# ML estimates for known or invented materials

[ML-r2SCAN+rVV10] tetragonal AgCuHgGeTe4 (space group No. 82): predicted VBM–CBM gap = 0.0 eV
[ML-DD-RSH-CAM with spin-orbit coupling] monoclinic Si(SO4)2 (space group No. 15): predicted VBM–CBM gap = 10.9 eV